Neural-network predictions for known or invented materials (not calculations).

trigonal Mn2Sb2O7 | ML-r²SCAN+U | hole effective mass mh* 7.4 m_0
c-BN(001) contacted by Ni3Sb | ML-r²SCAN | interfacial energy γ 4.40 J/m²